Machine-learning estimates, not calculations

bixbyite Y2O3, As_Y-C_i complex | ML-predicted HSE06 (remark: shallow levels aren't counted) | ε(+2/0) − E_V: 2.88 eV
Si2N2O [Cmc21], Se_N-V_O complex | ML-estimated HSE06 | binding energy (positive if they attract) (between neutral defects): 1.27 eV
TaN, Sb_N–V_N pair, WC-type | ML-r2SCAN | energy barrier for diffusion (excluding formation): 5.45 eV
α-quartz SiO2, Sr on Si's site next to interstitial F | surrogate HSE06 (remark: shallow levels aren't counted) | -2/-3 charge-state transition energy above the VBM: 4.39 eV
wurtzite AlN [P63mc], N_i defect as a nearest neighbour of C on the Al sublattice | ML-HSE06 | fixed-charge binding energy (q = -4): 2.73 eV
2H-WSe2, nearest-neighbor pair of interstitial Na and Cl substituting for Se | ML-HSE06 (remark: shallow levels aren't counted) | energy of the +2/+1 transition above the valence band top: 0.91 eV
monoclinic HfO₂, defect pair of an Al-on-Hf substitution and vanadium in an interstitial position | surrogate HSE06 (remark: shallow levels aren't counted) | trap level Et − Ev (2-/-): 5.25 eV
BN, interstitial Cd atom carrying total charge +2, hexagonal | ML-HSE06 | activation energy for migration: 0.34 eV
bixbyite In2O3 [Ia-3], O vacancy next to an extra, interstitial F atom | ML-HSE06 | Fermi-level-dependent binding energy at the conduction band's bottom: 1.43 eV
c-Si, one Cu atom in an interstitial position and Pt occupying one Si site on neighbouring sites | ML-estimated HSE06 | binding energy at E_F = mid-gap: 0.58 eV
diamond (C), N_i-N_i complex | ML-HSE06 | binding energy associated with N_i(+1) + N_i(+1) → N_i–N_i(+2): 2.56 eV
crystalline InGaZnO4, with Ga and Zn ordered in rows, one Al atom in place of a host Zn atom in the first coordination shell of the Re-on-Ga substitution | ML-HSE06 | binding energy (positive if they attract) (Al_Zn(+1) + Re_Ga(0) → Al_Zn–Re_Ga(+1)): 0.06 eV
4H-SiC [P63mc], substitutional Ti on the Si site in the first coordination shell of the Li interstitial | ML-predicted HSE06 | fixed-charge binding energy for Ti_Si(0) + Li_i(+1) → Ti_Si–Li_i(+1): 0.48 eV
Al2O3 [C2/m], interstitially diffusing N in the +1 charge state, θ-phase | surrogate r2SCAN | migration energy: 1.56 eV
wurtzite GaN, F on the N sublattice next to interstitial Mn | ML-predicted HSE06 | binding energy associated with F_N(0) + Mn_i(0) → F_N–Mn_i(0): 1 eV
TiSi2 [Fddd], Bi_Si–V_Si pair, C54 | surrogate r2SCAN | energy barrier for diffusion (excluding formation): 1.53 eV